Estimated by a model fitted to DFT

h-BN (space group P63/mmc), nearest-neighbour configuration of Na at an interstitial site and the Mn_i defect by surrogate HSE06 => binding energy with the Fermi level at the conduction band's bottom 1.4 eV
theta-Al2O3, In at a site normally held by Al next to the As-on-Al substitution by ML-predicted HSE06 (remark: shallow levels aren't counted) => ε(0/-2) − E_V 5.74 eV